Surrogate-model predictions

[ML-predicted r²SCAN] bulk 2H-WSe2, interstitial vanadium diffusion, q=+1: migration barrier = 1.28 eV
[estimated HSE06] 4H-SiC (P63mc), S on Si's site next to interstitial N: binding energy evaluated at the conduction band's bottom = 1.49 eV
[ML-estimated HSE06] wurtzite GaN (P63mc), Si-on-N substitution directly beside a single Re atom replacing Ga: defect-pair binding energy for Re_Ga(+2) + Si_N(0) → Re_Ga–Si_N(+2) = 1.75 eV
[surrogate HSE06] LiTaO3, Sn in interstitial configuration carrying total charge +4, rhombohedral: migration barrier = 3.22 eV
[ML-predicted HSE06] HfSiO4 (I41/amd), nearest-neighbor pair of C substituting for O and substitutional Al on the Si sublattice (remark: shallow levels aren't counted): transition level below conduction band (+1/0) = 3.92 eV
[estimated HSE06] β-Si3N4, P on the Si sublattice as a nearest neighbour of a single Ge atom replacing Si: binding energy (attraction positive) for Ge_Si(0) + P_Si(-1) → Ge_Si–P_Si(-1) = 0.29 eV
[ML-estimated HSE06] bixbyite In2O3, nearest-neighbour configuration of the Fe-on-In substitution and S at a site normally held by O: association energy for Fe_In(+1) + S_O(+4) → Fe_In–S_O(+5) = 1.69 eV
[ML-HSE06] C (Fd-3m), C vacancy beside Pd substituting for C: stabilization energy of the pair in Pd_C(-1) + v_C(-1) → Pd_C–v_C(-2) = 8.06 eV
[ML-estimated HSE06] anatase TiO2 (I41/amd), N on the O site paired with substitutional Re on the Ti sublattice: binding energy (positive if they attract) (N_O(+5) + Re_Ti(+3) → N_O–Re_Ti(+8)) = -1.54 eV
[estimated HSE06] CuAu-I ordered InGaAs2 (P-4m2), Be_Ga-Li_Ga pair, an ordered alloy: pair binding energy (Be_Ga(-1) + Li_Ga(-1) → Be_Ga–Li_Ga(-2)) = -0.15 eV
[estimated HSE06] β-Ga2O3, Sn on Ga's site next to interstitial Li: binding energy (attraction positive) for Sn_Ga(+1) + Li_i(+1) → Sn_Ga–Li_i(+2) = -0.39 eV
[ML-predicted HSE06] alpha-Al2O3, nearest-neighbor pair of a Zn_Al substitution and substitutional Sn on the Al sublattice (remark: shallow levels aren't counted): transition level above valence band (+1/0) = 0.5 eV